Neural-network predictions for possibly hypothetical materials

Q: What does ML-r²SCAN with HSE06 band edges give for a substitutional Sr impurity at the Ag site in VAgO3 (Cm) (remark: further charges may be stable)?
A: The (1+/0) donor level above the valence band is 2.23 eV.

Task: estimate the ML-r²SCAN with HSE06 band edges result for Be on the Ag site in BeAg2GeS4 (Pmn21) (remark: further charges may be stable).
Answer: (1+/0) donor level above the valence band 1.93 eV

Task: estimate the ML-DD-RSH-CAM result for Te vacancy in CdTe (P63/m) (remark: further charges may be stable).
Answer: (1+/0) donor level above the valence band 1.12 eV

Q: What does ML-DD-RSH-CAM give for a vacant Se site in SrSe (Fm-3m) (remark: further charges may be stable)?
A: The (1+/0) donor level above the valence band is 2.99 eV.

Task: estimate the ML-DD-RSH-CAM result for interstitial O in CoMgCuO3 (P21/m) (remark: further charges may be stable).
Answer: (1+/0) donor level above the valence band 1.06 eV

Task: estimate the ML-r²SCAN with HSE06 band edges result for a substitutional F impurity at the Cl site in HgInCl4 (P-42c) (remark: further charges may be stable).
Answer: (1+/0) donor level above the valence band 0.94 eV

Q: What does ML-hybrid DFT (HSE06) give for Ta on the In site in TaInO4 (P2/c) (remark: further charges may be stable)?
A: The (1+/0) donor level above the valence band is 4.91 eV.

Q: What does ML-r²SCAN+rVV10 with HSE06 band edges give for a substitutional Sr impurity at the Ag site in Ga2AgAsSe2 (I-4m2) (remark: further charges may be stable)?
A: The (1+/0) donor level above the valence band is 0.90 eV.

Q: What does ML-r²SCAN with HSE06 band edges give for a substitutional Ga impurity at the Cu site in CdCu2GeSe2S2 (Fmm2) (remark: further charges may be stable)?
A: The (1+/0) donor level above the valence band is 1.05 eV.

Task: estimate the ML-hybrid DFT (HSE06) result for a substitutional F impurity at the O site in ZnLa2BaO5 (I4/mcm) (remark: further charges may be stable).
Answer: (1+/0) donor level above the valence band 4.65 eV

Q: What does ML-DD-RSH-CAM give for a vacant S site in Ga2SiS5 (Pc) (remark: further charges may be stable)?
A: The (1+/0) donor level above the valence band is 1.23 eV.

Q: What does ML-hybrid DFT (HSE06) give for a substitutional Ba impurity at the K site in KRbS (Pnma) (remark: further charges may be stable)?
A: The (1+/0) donor level above the valence band is 3.38 eV.

Task: estimate the ML-r²SCAN with HSE06 band edges result for Co on Mg's site in MgCd2S3 (Imm2) (remark: further charges may be stable).
Answer: (1+/0) donor level above the valence band 0.42 eV

Q: What does ML-r²SCAN+rVV10 with HSE06 band edges give for Tm on Sr's site in Sr2MgBiSb (Cmc21) (remark: further charges may be stable; 4f levels left out)?
A: The (1+/0) donor level above the valence band is 1.19 eV.

Q: What does ML-r²SCAN+rVV10 with HSE06 band edges give for a substitutional Te impurity at the Br site in TaI2Br2 (Immm) (remark: further charges may be stable)?
A: The (1+/0) donor level above the valence band is 0.49 eV.

Q: What does ML-r²SCAN with HSE06 band edges give for a substitutional Co impurity at the vanadium site in V2Sr2O7 (C2/m) (remark: further charges may be stable)?
A: The (1+/0) donor level above the valence band is 1.41 eV.

Q: What does ML-hybrid DFT (HSE06) give for a substitutional Rh impurity at the Co site in Sc2CoO4 (Fd-3m) (remark: further charges may be stable)?
A: The (1+/0) donor level above the valence band is 1.91 eV.

Q: What does ML-r²SCAN with HSE06 band edges give for a substitutional Zr impurity at the Lu site in Lu2Ba2O5 (C2/m) (remark: further charges may be stable)?
A: The (1+/0) donor level above the valence band is 4.16 eV.

Task: estimate the ML-hybrid DFT (HSE06) result for interstitial Si in Cd3Al6Si3H6N14 (P-421m) (remark: further charges may be stable).
Answer: (1+/0) donor level above the valence band 2.89 eV

Task: estimate the ML-hybrid DFT (HSE06) result for a substitutional Br impurity at the O site in ZnMg4O5 (C2/c) (remark: further charges may be stable).
Answer: (1+/0) donor level above the valence band 5.21 eV

Task: estimate the ML-hybrid DFT (HSE06) result for a substitutional vanadium impurity at the Li site in Ta2AlLiO5 (P-6c2) (remark: further charges may be stable).
Answer: (1+/0) donor level above the valence band 1.66 eV

Task: estimate the ML-r²SCAN with HSE06 band edges result for a substitutional F impurity at the S site in Cu2AgPS4 (Pmn21) (remark: further charges may be stable).
Answer: (1+/0) donor level above the valence band 1.12 eV

Task: estimate the ML-hybrid DFT (HSE06) result for Br on Te's site in CsNa5Te3 (P42/mnm) (remark: further charges may be stable).
Answer: (1+/0) donor level above the valence band 2.58 eV

Q: What does ML-r²SCAN+rVV10 with HSE06 band edges give for a substitutional Pt impurity at the Te site in Ga2TeS2 (I41md) (remark: further charges may be stable)?
A: The (1+/0) donor level above the valence band is 0.42 eV.

Task: estimate the ML-r²SCAN with HSE06 band edges result for a vacant O site in BaGeTeO6 (P312) (remark: further charges may be stable).
Answer: (1+/0) donor level above the valence band 2.40 eV

Task: estimate the ML-hybrid DFT (HSE06) result for interstitial Al in AlAgTe2 (Ibam) (remark: further charges may be stable).
Answer: (1+/0) donor level above the valence band 1.44 eV

Task: estimate the ML-DD-RSH-CAM result for interstitial O in Bi2O6Se (Ccce) (remark: further charges may be stable).
Answer: (1+/0) donor level above the valence band 1.34 eV

Task: estimate the ML-r²SCAN with HSE06 band edges result for a H interstitial in Au2S4O11 (C2/c) (remark: further charges may be stable).
Answer: (1+/0) donor level above the valence band 1.70 eV

Task: estimate the ML-hybrid DFT (HSE06) result for interstitial Ag in VTiAgO5 (Pnma) (remark: further charges may be stable).
Answer: (1+/0) donor level above the valence band 2.65 eV

Task: estimate the ML-r²SCAN with HSE06 band edges result for interstitial H in WO3 (Pbcn) (remark: further charges may be stable).
Answer: (1+/0) donor level above the valence band 2.90 eV

Q: What does ML-r²SCAN+rVV10 with HSE06 band edges give for a substitutional Se impurity at the S site in ScLiS2 (R-3m) (remark: further charges may be stable)?
A: The (1+/0) donor level above the valence band is 0.01 eV.

Q: What does ML-hybrid DFT (HSE06) give for a substitutional Li impurity at the Mg site in MgGeO3 (R-3) (remark: further charges may be stable)?
A: The (1+/0) donor level above the valence band is 0.55 eV.